Properties predicted by machine learning (not first-principles results):

ML-HSE06 run on BCCl2NSr3(100) surface (space group #62), from the bulk band edges finished: E_vac − E_VBM = 4.65 eV
ML-HSE06 run on Ho2S3 (holmium sulfide) (space group #141), (112) surface, from the bulk band edges (remark: 4f levels left out) finished: E_vac − E_VBM = 6.25 eV
ML-HSE06 run on NaFeO2 (space group R-3m), (0001) surface, from the bulk band edges finished: E_vac − E_VBM = 2.45 eV
ML-r2SCAN run on AlNO4(010) surface (space group #2), from the bulk band edges finished: E_vac − E_VBM = 8.38 eV
ML-HSE06 run on β-MoO4Zn(111) surface, from the bulk band edges finished: E_vac − E_VBM = 8.75 eV
ML-HSE06 run on Na2Li3Fe5O10 (sodium lithium iron oxide) (space group #59), (010) surface, from the bulk band edges finished: E_vac − E_VBM = 5.34 eV
ML-HSE06 run on CsAl5O8 (cesium aluminum oxide) (space group #14), (111) surface, from the bulk band edges finished: E_vac − E_VBM = 7.01 eV
ML-r2SCAN run on Gd2WO6 (gadolinium tungsten oxide) (space group #19), (120) surface, from the bulk band edges finished: E_vac − E_VBM = 7.06 eV
ML-r2SCAN run on Mn2TiO4 (manganese titanium oxide) (space group #18), (010) surface, from the bulk band edges finished: E_vac − E_VBM = 4.73 eV
ML-r2SCAN run on AlN (aluminum nitride) (space group #186), (21-30) surface, from the bulk band edges finished: E_vac − E_VBM = 6.17 eV
ML-r2SCAN+U run on SrMgSi2O6 (space group C2/c), (11-1) surface, from the bulk band edges finished: E_vac − E_VBM = 6.59 eV
ML-r2SCAN run on CsH3NO3P(010) surface (space group #14), from the bulk band edges finished: E_vac − E_VBM = 6.15 eV